Estimated by a model fitted to DFT

compound  method  remark  work of separation [J/m²]
Fd-3m SrPd2(110) on F-43m CdSe(110)  surrogate r2SCAN+rVV10  this method failed a lab check: work of separation  1.47
cubic Nb3Ge(111)/rhombohedral YI3(0001) stack  surrogate r2SCAN+rVV10  this method failed a lab check: work of separation  0.73